Calculated results with some random noise added

Within approximate HSE06, a Ga–Si defect pair (GaGe–SiGe) in diamond-cubic germanium (space group #227) is found to have an E_bind for neutral defects (positive = bound) of -0.18 eV.
Within approximate r2SCAN, Ar_i diffusion in yttrium oxyfluoride (space group #166) (rhombohedral, q=0) is found to have a barrier to migration along the (0 0 1) plane of 0.87 eV.
Within approximate HSE06, an Al–Ge defect pair (AlLa–GeLa) in A-lanthana is found to have an E_bind for Al_La (q = 0) + Ge_La (q = +1) -> (Al_La-Ge_La) (q = +1) (positive = bound) of -0.67 eV.
A F–F defect pair (FO–FO) in rutile stannic oxide (space group #136) was studied in approximate HSE06, where its E_bind for Fermi level at the conduction band minimum (positive = bound) equals 0 eV.
Within approximate HSE06, a F–Zr defect pair (FO–ZrY) in bixbyite yttria is found to have an E_bind for F_O (q = -1) + Zr_Y (q = +1) -> (F_O-Zr_Y) (q = 0) (positive = bound) of 0.84 eV.
Within approximate r2SCAN, Ru_i diffusion in gallium(III) arsenide (space group #216) (zinc-blende, q=0, unpaired electrons: 2) (remark: The search reached its limit of time before it had tried every likely hop, so a lower path is likelier than usual) is found to have a three-dimensional migration energy of 0.52 eV.
Within approximate HSE06, a Li–S defect pair (LiAl–SN) in wurtzite aluminum nitride is found to have an E_bind for Li_Al (q = 0) + S_N (q = +1) -> (Li_Al-S_N) (q = +1) (positive = bound) of 1.44 eV.
A N–N defect pair (NO–NO) in anatase titania was studied in approximate HSE06 (remark: the host may rearrange around N_O(+3); a level of N_O–N_O may be missing), where its E_bind for N_O (q = -1) + N_O (q = +3) -> (N_O-N_O) (q = +2) (positive = bound) equals 3.73 eV.
Within approximate HSE06, a Mg–F defect pair (Mg_Si–F_i) in α-quartz silicon dioxide (remark: Mg_Si–F_i(+2) can rearrange into a lower defect; the host may rearrange around Mg_Si–F_i(+2); Mg_Si–F_i can rearrange into a lower defect; the host may rearrange around Mg_Si(+1); a lower state of Mg_Si(+1) may be missing; F_i(+1) can rearrange into a lower defect; F_i can rearrange into a lower defect) is found to have an E_bind for Fermi level at the valence band maximum (positive = bound) of 1.47 eV.
Within approximate HSE06, a Ge–Hf defect pair (GeSi–HfSi) in β-silicon nitride is found to have an E_bind for Fermi level in the middle of the gap (positive = bound) of -0.48 eV.
Within approximate HSE06, a Mg–Si defect pair (MgAl–SiAl) in rhombohedral perovskite LAO is found to have an E_bind for Mg_Al (q = +1) + Si_Al (q = +1) -> (Mg_Al-Si_Al) (q = +2) (positive = bound) of 0.15 eV.
Within approximate r2SCAN, vacancy-assisted diffusion of substitutional N on As sites in aluminum arsenide (space group #216) (zinc-blende, q=-1) is found to have a three-dimensional migration energy of 2.33 eV.
Within approximate HSE06, B_i diffusion in zirconium orthosilicate (space group #141) (zircon-type, q=-1) is found to have a three-dimensional migration energy of 1.11 eV.
Within approximate HSE06, a Ge–Sn defect pair (GeC–SnC) in diamond (carbon) (remark: Ge_C–Sn_C(+2) may not be converged; Ge_C–Sn_C(+1) may not be converged) is found to have a (2+/1+) double donor level above the valence band of 0.27 eV.
Within approximate HSE06, Al_i diffusion in IGZO (space group #10) (ordered crystalline, q=+3) (remark: r2SCAN's barrier changed by +0.46 eV from the smaller supercell to the larger, so it may not be converged in the cell's size; In r2SCAN a form with the displaced host atom further from the guest, or the host further rearranged, lies up to 0.2 eV below the lowest compact form) is found to have a migration barrier Em in the [0 1 0] direction of 2.09 eV.
Within approximate r2SCAN, Fe migration by the interstitial mechanism in ZnTe (space group F-43m) (zinc-blende, charge 0, unpaired electrons: 2) (remark: The search reached its limit of time before it had tried every likely hop, so a lower path is likelier than usual; By HSE06's final energies the form with 4 unpaired electrons is 0.06 eV lower, but its own barrier failed a test) is found to have a three-dimensional migration energy of 0.42 eV.
Within approximate HSE06, a Ti–Y defect pair (TiHf–YZr) in ordered Hf0.5Zr0.5O2 (space group #7) (ordered alloy) is found to have an E_bind for Ti_Hf (q = 0) + Y_Zr (q = -1) -> (Ti_Hf-Y_Zr) (q = -1) (positive = bound) of 0.43 eV.
A vacancy–H defect pair (V_B–H_i) in cubic boron arsenide was studied in approximate HSE06, where its (0/1-) acceptor level above the valence band equals 0.54 eV.
Within approximate HSE06, Zr migration by the interstitial mechanism in CaF2 (space group Fm-3m) (fluorite-type, charge +2, unpaired electrons: 2) (remark: r2SCAN's barrier changed by -0.58 eV from the smaller supercell to the larger, so it may not be converged in the cell's size; The lowest form's or the saddle's largest moves, in the smaller cell and then in HSE06, add up to over 0.8 Å, so HSE06's value is less sure) is found to have a three-dimensional migration energy of 3.13 eV.
Within approximate HSE06, a N–Cu defect pair (N_O–Cu_i) in monoclinic hafnia is found to have an E_bind for N_O (q = 0) + Cu_i (q = +2) -> (N_O-Cu_i) (q = +2) (positive = bound) of 0.61 eV.
Within approximate HSE06, a F–In defect pair (FO–InSn) in tetragonal stannous oxide is found to have an E_bind for F_O (q = +1) + In_Sn (q = -1) -> (F_O-In_Sn) (q = 0) (positive = bound) of 0.54 eV.
Within approximate HSE06, C on S's site next to Ta on Mo's site in 2H-MoS2 (space group P63/mmc) is found to have an E_bind for C_S (q = 0) + Ta_Mo (q = -1) -> (C_S-Ta_Mo) (q = -1) (positive = bound) of -0.18 eV.
Within approximate HSE06, Ge vacancy in rutile GeO2 (space group P42/mnm) (remark: the host may rearrange around v_Ge(-1); v_Ge can rearrange into a lower defect) is found to have a (1-/2-) double acceptor level above the valence band of 1.71 eV.
Within approximate HSE06, Nb on W's site next to O on Se's site in 2H-WSe2 (space group P63/mmc) is found to have a (0/1-) acceptor level below the conduction band of 1.59 eV.
Within approximate HSE06, Ti on Ga's site next to a vacancy of O in β-Ga2O3 (space group C2/m) is found to have a (3+/1+) transition level above the valence band of 2.68 eV.
Within approximate HSE06, an Ag–vacancy defect pair (AgZn–VZn) in zinc blende ZnS (space group #216) (remark: Ag_Zn–v_Zn can rearrange into a lower defect) is found to have an E_bind for Ag_Zn (q = -1) + V_Zn (q = 0) -> (Ag_Zn-V_Zn) (q = -1) (positive = bound) of 0.22 eV.
Within approximate HSE06, a N–N defect pair (NO–NO) in cubic scandia (space group #206) is found to have an E_bind for N_O (q = 0) + N_O (q = +1) -> (N_O-N_O) (q = +1) (positive = bound) of 3.14 eV.
A Mg–vacancy defect pair (MgZn–VO) in wurtzite zinc(II) oxide (space group #186) was studied in approximate HSE06, where its E_bind for Mg_Zn (q = 0) + V_O (q = 0) -> (Mg_Zn-V_O) (q = 0) (positive = bound) equals -0.44 eV.
A beryllium divacancy (VBe–VBe) in wurtzite beryllia (space group #186) was studied in approximate HSE06 (remark: v_Be–v_Be can rearrange into a lower defect), where its E_bind for V_Be (q = 0) + V_Be (q = 0) -> (V_Be-V_Be) (q = 0) (positive = bound) equals 0.85 eV.
Within approximate HSE06, an Al–P defect pair (AlSi–PSi) in β-silicon carbide (remark: Al_Si(0) may not be converged) is found to have an E_bind for neutral defects (positive = bound) of 2.37 eV.
Within approximate HSE06, an O–O defect pair (ON–ON) in cubic boron nitride is found to have an E_bind for Fermi level at the conduction band minimum (positive = bound) of 0.86 eV.
A N–O defect pair (NO–ON) in sinoite (disilicon dinitride oxide) was studied in approximate HSE06, where its (0/2-) transition level above the valence band equals 4.62 eV.